Neural-network predictions for known or invented materials:

ML-r2SCAN+rVV10 with HSE06 band edges gives Cl on S's site in MoS2 (P63/mmc) (remark: further charges may be stable) a charge-state transition level (-/0) referenced to the VBM of 1.4 eV.

ML-r²SCAN gives MoSn₂S₄O₄ (P1) an average electron effective mass of 1.6 m_0.